A fitted model's guesses for real and hypothetical materials (not first-principles results).

Crystal  Symmetry  Case  Theory  Result
La4TlKO4Te3  C2/m, No. 12  neutral vacant oxygen site, O-rich growth conditions  ML-DFT-r2SCAN  E_f 6.57 eV
BiAgBaS3  P21/m, No. 11  -  ML-r2SCAN+rVV10  hole eff. mass 1.53 mₑ
ZrLu6O12  R-3, No. 148  -  ML-DFT-r2SCAN  predicted energy gap 0.00 eV
ordered Cs0.5Rb1.5AgAs  Pm, No. 6  -  ML-r2SCAN+rVV10  predicted energy gap 1.30 eV
ZrSrGe2O7  C2, No. 5  -  ML-r2SCAN+rVV10  shear modulus 52 GPa
Tl2YUTe4  P2/m  -  ML-r2SCAN+rVV10  formation energy from the elements -1.04 eV per atom
Mg6ZnAlSbTe7  Pm  -  ML-r2SCAN+rVV10 and HSE06  low-frequency dielectric constant 8.0
Fm-3m BaF2(110) on R3m BaTiO3(11-20), fit 2  -  -  ML-r2SCAN+rVV10 with HSE06 band edges  valence band lineup (BaF2 measured from BaTiO3) -2.91 eV